Estimates for ideal, clean interfaces

Within ML-estimated r2SCAN+rVV10, orthorhombic YGe₃(010) deposited on tetragonal ZnGa₂Se₄(100) (remark: this method failed a lab check: work of separation) is found to have a work of separation of 1.6 J/m². hexagonal Nb₂GaC(0001) deposited on orthorhombic Nb₅B₆(010) was studied in ML-estimated r2SCAN+rVV10, where its work of separation equals 4.5 J/m².